Predictions of a model fitted to DFT for real and hypothetical materials:

With ML-r²SCAN, we obtain for a-Mg₀.₄₄Si₀.₃Y₀.₂₆O₀.₇₇₆N₀.₄₃₆ (remark: a learned potential made the glass) an energy of formation per atom of -2.4 eV atom⁻¹.
Calculations on a-Sr₀.₇Si₀.₃O₀.₆₇₇N₀.₄₁₅ with ML-r²SCAN (remark: a learned potential made the glass) yield an energy of formation per atom of -2.2 eV atom⁻¹.
With ML-r²SCAN, we obtain for a-Si₀.₅₂Sc₀.₃₉Al₀.₀₆Ta₀.₀₃O₁.₀₆₉N₀.₄₈ (remark: a learned potential made the glass) an energy of formation per atom of -2.6 eV atom⁻¹.
Calculations on amorphous Si96Mg4 oxynitride with 22% N with ML-r²SCAN (remark: a learned potential made the glass) yield an energy of formation per atom of -2.4 eV atom⁻¹.
Calculations on a-Mg₀.₇Si₀.₃O₀.₆₇₇N₀.₄₁₅ with ML-r²SCAN (remark: a learned potential made the glass) yield an energy of formation per atom of -2.1 eV atom⁻¹.
With ML-r²SCAN+D3, we obtain for amorphous Sb17As14Ge23Se46 (remark: a learned potential made the glass) an energy of formation per atom of -0.1 eV atom⁻¹.
Calculations on amorphous Fe35Al26La24Ta15 oxide with ML-r²SCAN (remark: a learned potential made the glass) yield an energy of formation per atom of -3.0 eV atom⁻¹.
With ML-r²SCAN+D3, we obtain for a-Ge₆Si₂Sb₉Te₈₃ (remark: a learned potential made the glass) an energy of formation per atom of 0.1 eV atom⁻¹.
Calculations on amorphous As88La12 oxynitride with 22% N with ML-r²SCAN (remark: a learned potential made the glass) yield an energy of formation per atom of -1.7 eV atom⁻¹.
With ML-r²SCAN+D3, we obtain for a-Ga₃₀Sb₅S₆₅ (remark: a learned potential made the glass) an energy of formation per atom of -0.5 eV atom⁻¹.
Calculations on a-Si₂₀As₁₇Sb₁₉Se₄₄ with ML-r²SCAN+D3 (remark: a learned potential made the glass) yield an energy of formation per atom of -0.2 eV atom⁻¹.
With ML-r²SCAN, we obtain for amorphous Sr66Si20Sc14 oxide (remark: a learned potential made the glass) an energy of formation per atom of -3.2 eV atom⁻¹.
With ML-r²SCAN, we obtain for a-Si₀.₃₅Al₀.₃₂Y₀.₂₉Ti₀.₀₄O₀.₉₅₆N₀.₄₉₃ (remark: a learned potential made the glass) an energy of formation per atom of -2.6 eV atom⁻¹.
With ML-r²SCAN, we obtain for amorphous Si71La20Ta9 oxide (remark: a learned potential made the glass) an energy of formation per atom of -3.1 eV atom⁻¹.
With ML-r²SCAN, we obtain for amorphous Ge64Al36 oxide (remark: a learned potential made the glass) an energy of formation per atom of -2.4 eV atom⁻¹.
Calculations on amorphous 59.2SiO₂·22.5SrO·10.1Y₂O₃·8.3Al₂O₃ with ML-r²SCAN (remark: a learned potential made the glass) yield an energy of formation per atom of -3.2 eV atom⁻¹.
Calculations on amorphous As62Y38 oxide with ML-r²SCAN (remark: a learned potential made the glass) yield an energy of formation per atom of -2.6 eV atom⁻¹.
With ML-r²SCAN+D3, we obtain for a-Ge₁₇As₂₂Se₃₆S₂₅ (remark: a learned potential made the glass) an energy of formation per atom of -0.1 eV atom⁻¹.
With ML-r²SCAN, we obtain for amorphous 34.5Ta₂O₅·43.7SiO₂·15.5SrO·6.3Al₂O₃ (remark: a learned potential made the glass) an energy of formation per atom of -3.0 eV atom⁻¹.
Calculations on a-Ge₁₄Si₈Te₆₁Se₁₇ with ML-r²SCAN+D3 (remark: a learned potential made the glass) yield an energy of formation per atom of 0.0 eV atom⁻¹.
With ML-r²SCAN, we obtain for a-La₀.₆Al₀.₄O₁.₂₄₅N₀.₁₇ (remark: a learned potential made the glass) an energy of formation per atom of -3.1 eV atom⁻¹.
Calculations on a-Si₀.₇₆Ti₀.₂₄O₁.₄₅₅N₀.₃₆₄ with ML-r²SCAN (remark: a learned potential made the glass) yield an energy of formation per atom of -2.5 eV atom⁻¹.
Calculations on a-As₆₇Se₃₃ with ML-r²SCAN+D3 (remark: a learned potential made the glass) yield an energy of formation per atom of 0.1 eV atom⁻¹.
With ML-r²SCAN, we obtain for amorphous Al59Si41 oxynitride with 7% N (remark: a learned potential made the glass) an energy of formation per atom of -2.9 eV atom⁻¹.
With ML-r²SCAN+D3, we obtain for a-Ge₁₈Te₈₂ (remark: a learned potential made the glass) an energy of formation per atom of 0.1 eV atom⁻¹.
Calculations on amorphous Si65Ti35 oxynitride with 32% N with ML-r²SCAN (remark: a learned potential made the glass) yield an energy of formation per atom of -2.3 eV atom⁻¹.
With ML-r²SCAN+D3, we obtain for amorphous Ge16Mo8Te68As8 (remark: a learned potential made the glass) an energy of formation per atom of 0.0 eV atom⁻¹.
Calculations on amorphous Si47Ta40La13 oxide with ML-r²SCAN (remark: a learned potential made the glass) yield an energy of formation per atom of -3.0 eV atom⁻¹.
With ML-r²SCAN, we obtain for a-Si₀.₇₂Sr₀.₂₈O₁.₀₈₆N₀.₄₂₂ (remark: a learned potential made the glass) an energy of formation per atom of -2.5 eV atom⁻¹.
Calculations on amorphous 74.7SiO₂·14.9Ta₂O₅·10.3TiO₂ with ML-r²SCAN (remark: a learned potential made the glass) yield an energy of formation per atom of -2.9 eV atom⁻¹.
With ML-r²SCAN, we obtain for amorphous Ga55Al39La6 oxynitride with 33% N (remark: a learned potential made the glass) an energy of formation per atom of -2.1 eV atom⁻¹.
Calculations on amorphous 63SiO₂·30.8La₂O₃·6.2Y₂O₃ with ML-r²SCAN (remark: a learned potential made the glass) yield an energy of formation per atom of -3.4 eV atom⁻¹.